These calculated values have been blurred a little, so none is exact.

Within the approximate r2SCAN meta-GGA approximation, the lowest calculated energy vs. the NN pair (charge 0, separation 3.85 Å) for a Ti–Mg defect pair (TiAl–MgAl) in alpha-aluminum oxide (R-3c) takes the value 0.0 eV.
The approximate r2SCAN meta-GGA functional places the dopant energy on the Si sublattice deep inside Si0.75Ge0.25, relative to the primary interface site for nitrogen occupying Ge or Si lattice sites at the interface of Si0.75Ge0.25 on (001)-oriented silicon (incorporated dose: 1.69x10^14 at/cm2) (remark: another sort of site lies lower; the alloy is an ordered stand-in; a nearly equal site gives another shift) at about 0.0 eV.
With exchange and correlation described by approximate r2SCAN meta-GGA, the metastable trap level E_t − E_v (+1/0) for an O–H defect pair (O_i–H_i) in ordered Hf0.5Zr0.5O2 (Pc, alloy in an ordered configuration) is about 1.7 eV.
Here the complex binding energy for Fermi level at the host's own trapped hole's level (energy cost of separating the pair) for Mg on Ti's site next to a vacancy of Sr in tetragonal SrTiO3 (I4/mcm) (remark: sensitive to the host's soft mode; the perfect host can distort, which the reference lacks; the host may rearrange around Mg_Ti–v_Sr(0); the host may rearrange around Mg_Ti(0); the host may rearrange around v_Sr(0)) is given by approximate HSE06 hybrid DFT as 0.80 eV.
